Approximate values from a learned model for materials that may not exist (not simulated directly):

NaTi5O4 [R3m, no. 160], (01-11) slab; ML-BEEF-vdW, on RPBE's structures; BEEF-vdW hydrogen adsorption energy E_ads -0.88 eV
Zr5AlGe2N [Cmcm, no. 63], (010) slab; ML-RPBE; adsorption energy of atomic nitrogen at the GGA-RPBE level -1.51 eV
LaZn3In [I4mm, no. 107], (101) slab; ML-RPBE; adsorption energy of atomic oxygen at the GGA-RPBE level -1.42 eV
MnFe10B3 [Pmmn], (001) surface; ML-RPBE; *CO adsorption energy ΔE from RPBE -1.64 eV
K2Cu2Sb [R-3m, no. 166], (11-20) slab; ML-RPBE; adsorption energy of atomic hydrogen at the GGA-RPBE level -0.14 eV
SrSi2 [P-3m1, no. 164], (01-11) slab; an ML model of the study of adsorption in HSE06+D4 (starting from r2SCAN's structures); HSE06-D4 E_ad of S -1.77 eV
Pb6SiO8 [F-43m], (110) surface; an ML model of the study of adsorption in HSE06 (starting from r2SCAN's structures); E_ads of CO (HSE06) -0.27 eV
NaLiO2 [P63/mmc], (10-10) surface; ML-RPBE; adsorption energy of atomic hydrogen at the GGA-RPBE level -0.25 eV
LaSc2MgCu4 [R-3m, no. 166], (0001) slab; an ML model of the study of adsorption in HSE06+D4 (starting from r2SCAN's structures); HSE06-D4 E_ad of H -0.87 eV
CuGaSe [Pnma, no. 62], (100) slab; an ML model of the study of adsorption in HSE06+D4 (starting from r2SCAN+rVV10's structures); energy of adsorption of CO from the D4-corrected HSE06 hybrid functional -0.53 eV
Nb3Sb3Au10 [Pma2, no. 28], (001) slab; an ML model of the study of adsorption in HSE06 (starting from r2SCAN's structures); E_ads of CO (HSE06) -0.47 eV
Ti2In2N [P-3m1], (0001) surface; an ML model of the study of adsorption in HSE06+D4 (starting from r2SCAN's structures); HSE06-D4 E_ad of H 0.08 eV
CdAl2O4 [Fd-3m, no. 227], (100) slab; ML-RPBE; adsorption energy of atomic oxygen at the GGA-RPBE level 2.76 eV
Y8P9S7 [Pm, no. 6], (001) slab; ML-RPBE; *NH2 adsorption energy ΔE from RPBE -0.06 eV
Cs5Ca [P-3m1], (0001) surface; ML-DFT (r2SCAN); DFT-r2SCAN NH3 adsorption energy -0.51 eV
Re2ZnSn3 [Cmmm, no. 65], (001) slab; ML-RPBE; adsorption energy of atomic hydrogen at the GGA-RPBE level -0.66 eV